Approximate values from a learned model for real and hypothetical materials (not simulated directly):

Compound  Space group  Functional  Remark  Result
amorphous Al2O3–SiO2–La2O3–HfO2 (28.8 mol% Al2O3, 46 mol% SiO2, 15.1 mol% La2O3, 10.1 mol% HfO2)  -  ML-r2SCAN+rVV10  a learned potential made the glass  mass density 4.15 g cm⁻³
As2 O8 Sr1 Zn2  P-1, no. 2  ML-r2SCAN+U  without LO-TO splitting  highest optical phonon frequency at Γ 897 cm⁻¹
In0.125Al0.8125Ga0.0625As/Ga0.3125In0.6875P heterojunction on GaAs(110)  -  ML-HSE06+SOC  this method failed a lab check  ΔEc (In0.6875Ga0.3125P relative to In0.125Al0.8125Ga0.0625As) -0.14 eV
amorphous ZnO–In2O3–SnO2–TeO2 (60.1 mol% ZnO, 9.3 mol% In2O3, 16.4 mol% SnO2, 14.2 mol% TeO2)  -  ML-r²SCAN  a learned potential made the glass  ε(0) 14.9
Ba8 Mg1(001) slab  I4/mmm, no. 139  ML-PBEsol  -  work function 2.39 eV
Nb3SiI6 homobilayer  -  ML-r2SCAN+rVV10  this method failed a lab check  work of adhesion (Wad) 0.247 J m-2
K2Hf2Nb3Sb3O17  P-1  ML-HSE06  -  estimated electronic band gap 3.77 eV
In4 Ra1 Se7  P4/mmm, no. 123  ML-r²SCAN  -  estimated electronic band gap 1.60 eV